## Sr₁₂Ca₉La₄Y₃ [Pna2₁]
ML-r2SCAN meta-GGA results
modulus of elasticity in shear: 9.1 GPa